Values estimated by a neural network for known or invented materials (not calculations):

[ML-DFT-r2SCAN] Au2ZnCr2 in P-3m1, trigonal: formation energy per atom = -0.07 eV/atom
[ML-r2SCAN+rVV10 with HSE06 band edges] CuZn(110) on BeO(10−10) (wurtzite structure): electron Schottky barrier = 5.27 eV
[ML-r2SCAN+rVV10 with HSE06 band edges] GeSe monolayer on a Ga(010) electrode (remark: this method failed a lab check): electron Schottky barrier = 0.94 eV
[ML-DFT-r2SCAN] NdBi2O4I in P4/mmm, at 300 K: isotopically pure lattice thermal conductivity = 5.3 W/mK
[ML-r2SCAN with HSE06 band edges] Cu2Ga2Se3S in C2, Br on Se's site (remark: further charges may be stable): E(+/0) - E_VBM = 1.51 eV
[ML-DFT-r2SCAN] CsH4F5 in I41/a: static εr = 5.62
[ML-DFT-r2SCAN] Pu2CaBa3O9 in P-3m1, trigonal: rigidity modulus = 59 GPa
[an ML model of a dielectric-dependent hybrid+SOC] β-Al1.5Ga0.5O3/β-AlIn0.25Ga0.75O3 heterostructure on a (010) β-Al0.75In0.5Ga0.75O3 substrate (remark: this method failed a lab check): valence band offset ΔEv (positive if lower in the second layer) = -0.04 eV
[an ML model of a dielectric-dependent hybrid+SOC] β-AlScO3/β-Al0.5Ga1.5O3 on β-Al0.25Ga1.75O3(−201) (remark: this method failed a lab check): valence band offset ΔEv (positive if lower in the second layer) = -0.15 eV
[ML-DFT-r2SCAN] ZnPt4Ba2Ge3 in P6mm, hexagonal: formation energy per atom = -0.76 eV/atom
[ML-DFT-r2SCAN] Ta4YNd2LaO16 in Cc, monoclinic: formation energy per atom = -3.52 eV/atom
[ML-r2SCAN+rVV10 with HSE06 band edges] TbZn(110)/AlAs(110) (remark: this method failed a lab check; 4f levels left out): electron Schottky barrier = 0.60 eV
[ML-r2SCAN with HSE06 band edges] Pd3B on GaN(0001) (remark: this method failed a lab check): electron Schottky barrier = 1.22 eV
[ML-DFT-r2SCAN] (011) Zn2SiSe4 surface in Pbca, orthorhombic, from the bulk band edges: ionization potential (IP) = 6.15 eV
[ML-r2SCAN with HSE06's shift] non-crystalline 49.5ZrO2·40.7TiO2·9.9B2O3 (remark: a learned potential made the glass; this method failed a lab check): estimated E_Tauc = 4.29 eV
[ML-DFT-r2SCAN] Sn-doped Mo at 550 K: ΔG_seg (bulk → GB) = -0.93 eV
[ML-r2SCAN+U] Mn2PbCaO6 in Pmc21, orthorhombic: formation energy per atom = -2.13 eV/atom
[ML-r2SCAN+rVV10 with HSE06 band edges] GdSb(100)/CaMg2As2(0001) (remark: this method failed a lab check; 4f levels left out): electron Schottky barrier = 1.26 eV
[ML-DFT-r2SCAN] (100) Pd12Co4S7 surface in I-43m, cubic: surface energy per unit area = 1.08 J m⁻²
[ML-r2SCAN with HSE06's shift] non-crystalline 71.3HfO2·17Al2O3·11.7ZrO2 (remark: a learned potential made the glass; this method failed a lab check): estimated E_Tauc = 5.49 eV
[ML-DFT-r2SCAN] (100) AuIr4Sr surface in F-43m, cubic: work function = 4.11 eV
[ML-DFT-r2SCAN] LiTiSn4Pt2O14 in Cmmm, (100) surface: DFT-r2SCAN H2O adsorption energy = -1.28 eV
[ML-DFT-r2SCAN] amorphous Ta54Si27La19 oxide (remark: a learned potential made the glass): estimated band gap Eg including band-tail states = 3.87 eV
[ML-DFT-r2SCAN] (001) Ba4SbAsO surface in P1, triclinic: ionization potential (IP) = 2.65 eV